Estimated by a model fitted to DFT

* α-quartz SiO2 (P3221), nearest-neighbor pair of a Si_i interstitial and interstitial potassium: ML-predicted HSE06 (remark: shallow levels aren't counted) transition level above valence band (+3/+1) 3.3 eV
* monoclinic ZrO2 (P21/c), Ba_Zr substitutional defect paired with one Mg atom in place of a host Zr atom at nearest-neighbour distance: ML-HSE06 reaction energy gain for Ba_Zr(0) + Mg_Zr(0) → Ba_Zr–Mg_Zr(0) 1.62 eV
* 4H-SiC (P63mc), nearest-neighbour pair of the C-on-Si substitution and a single Ba atom replacing Si: ML-predicted HSE06 binding energy (attraction positive) for Ba_Si(0) + C_Si(0) → Ba_Si–C_Si(0) 1.4 eV
* theta-Al2O3, P_Al-Ti_Al pair: estimated HSE06 binding energy in the neutral charge state 0.48 eV
* polar orthorhombic HfO2, nearest-neighbour configuration of N substituting for O and Na substituting for Hf: ML-predicted HSE06 binding energy for N_O(+2) + Na_Hf(-1) → N_O–Na_Hf(+1) 3.26 eV
* wurtzite AlN (P63mc), Ga on Al's site next to Na on Al's site: surrogate HSE06 binding energy (positive if they attract) (Ga_Al(0) + Na_Al(-2) → Ga_Al–Na_Al(-2)) -0.05 eV